Properties predicted by machine learning for materials that may not exist (not calculations).

Compound; Theory; Remark; Effective work function [eV]
AlTa gate electrode on amorphous ZrO2, with 4.5 O/nm² at the interface; ML-r²SCAN; "a learned potential made the glass; this method failed a lab check"; 3.77